Properties predicted by machine learning for known or invented materials (not calculations).

formula  functional  remark  work of separation [J/m²]
Pnma SrIn2O4(001) on Ibam SiS2(010)  ML-r²SCAN+rVV10  this method failed a lab check  0.34
K$_2$SO$_4$(100)/ZnAl$_2$O$_4$(111)  ML-r²SCAN+rVV10  this method failed a lab check  1.84
Lu(0001)/LiNbO$_2$(0001)  ML-r²SCAN+rVV10  this method failed a lab check  0.76
Fm-3m NaCl(100) on R-3c Al2O3(11-23), fit 2  ML-r²SCAN+rVV10  this method failed a lab check  0.94
VN(100)/monoclinic HfO$_2$(111)  ML-r²SCAN+rVV10  this method failed a lab check  1.42
P63/mmc AuSn(0001) on I4/mcm CuAl2(110)  ML-r²SCAN+rVV10  this method failed a lab check  2.23
P4/nmm PbClF(001) on I-42m Cu2ZnGeS4(001)  ML-r²SCAN+rVV10  this method failed a lab check  0.44
Ga$_7$Te$_{10}$(01$\bar{1}$2)/B(01$\bar{1}$2)  ML-r²SCAN+rVV10  this method failed a lab check  1.74
Fm-3m KCl(110) on P4/mmm CuAu(101)  ML-r²SCAN+rVV10  this method failed a lab check  0.54
Fm-3m CaS(100) on P3121 GeO2(10-10)  ML-r²SCAN+rVV10  this method failed a lab check  1.46
ScPt(110)/cubic CdSe(110)  ML-r²SCAN+rVV10  this method failed a lab check  1.43
I4/mcm TlInSe2(110) on F-43m InP(110)  ML-r²SCAN+rVV10  this method failed a lab check  0.36
TiSi$_2$(010) [Fddd]/CaSe(100)  ML-r²SCAN+rVV10  this method failed a lab check  0.72
Fd-3m LaMg2(111) on Fm-3m LaTe(100)  ML-r²SCAN+rVV10  this method failed a lab check  1.12
C2/m As2Te3(100) on R-3m B6O(0001)  ML-r²SCAN+rVV10  this method failed a lab check  1.56
Sn(100)/InGaP$_2$(100) [zincblende (110)]  ML-r²SCAN+rVV10  this method failed a lab check  0.82
P6/mmm YSi2(10-10) on Ia-3 Lu2O3(110)  ML-r²SCAN+rVV10  this method failed a lab check  1.26
CaWO$_4$(001)/YOF(0001)  ML-r²SCAN+rVV10  this method failed a lab check  0.85
BaAgSb(10$\bar{1}$0)/AlSb(110)  ML-r²SCAN+rVV10  this method failed a lab check  0.59
R-3c AlF3(10-14) on Pnma LaYO3(001), fit 2  ML-r²SCAN+rVV10  this method failed a lab check  2.09
Fm-3m NaF(100) on R-3m B6O(01-12)  ML-r²SCAN+rVV10  this method failed a lab check  0.76
Pnma NiSi(001) on P-3m1 Pr2O2S(01-11)  ML-r²SCAN+rVV10  this method failed a lab check  1.37
Mo(100)/Zr$_3$GeO$_8$(001), coincidence cell 2  ML-r²SCAN+rVV10  this method failed a lab check  2.57
ScPdSb(110)/tetragonal GeO$_2$(110)  ML-r²SCAN+rVV10  this method failed a lab check  1.48